Estimates, from a fitted model

compound | ML-estimated fundamental gap [electronvolts]
trigonal MnO<sub>6</sub>PbSe (#149) | 2.40
Mg<sub>0.4</sub>Zn<sub>0.6</sub>O | 4.17
CaNb<sub>2</sub>O<sub>11</sub>V<sub>2</sub> | 2.23
K<sub>3</sub>LaS<sub>8</sub>Sb<sub>2</sub> | 2.26
Ba<sub>3</sub>N<sub>2</sub> | 0.82
Ga<sub>1.96</sub>Ge<sub>0.04</sub>Te<sub>2</sub>Se | 1.27
Br<sub>4</sub>GaK | 4.54
Ca(SmSe2)2 | 2.11
SrBr<sub>1.98</sub>F<sub>0.02</sub> | 6.35
K2SnAs2S5.88O0.12 | 1.93
Ge<sub>0.969</sub>Ga<sub>0.026</sub>S<sub>0.0015</sub>Mo<sub>0.0035</sub>O<sub>2</sub> | 4.70
AgGaSe<sub>8</sub>Sn<sub>3</sub> | 1.42
Bi<sub>4</sub>HgSe<sub>7</sub> | 0.52
NaNdSe<sub>1.3</sub>Te<sub>0.7</sub> | 2.31
O<sub>3</sub>Pb<sub>2</sub>SeSi | 2.36
Ca3Zn2P4H10O20 | 6.51
Co<sub>0.36</sub>Zn<sub>2.64</sub>Se<sub>4</sub> | 1.82
Cs2Sn(AsSe3)2 | 1.48
EuSc2Te4 | 0.76
As<sub>2</sub>SSe<sub>2</sub> | 1.90
CsYS1.25O0.75 | 3.75
HoLiTe<sub>2</sub> | 1.83
GaLi5Te4 | 2.07
CeLi<sub>3</sub>P<sub>2</sub> | 1.10
AlBiCe<sub>4</sub>S<sub>9</sub> | 1.82
Sr3Ir(NO4)3 | 2.39
K3.92Na0.08Zr3Se15 | 1.85
orthorhombic NbP<sub>0.25</sub>Sb<sub>0.75</sub>O<sub>4</sub> (#33) | 3.16
InSb<sub>0.99</sub>N<sub>0.01</sub> | 0.13
KCu<sub>2</sub>Bi<sub>0.9</sub>As<sub>0.1</sub>S<sub>3</sub> | 1.44
Ag<sub>5</sub>GdMo<sub>4</sub>O<sub>16</sub> | 2.72
Tl<sub>0.94</sub>Ag<sub>0.06</sub>PbI<sub>3</sub> | 2.23